Predictions of a model fitted to DFT (not first-principles results)

When the (112) face of Ta₄Sr₃KO₁₂ (space group P4/mmm) is calculated with ML-DFT-r2SCAN, the γ_surf is 1.34 J m-2.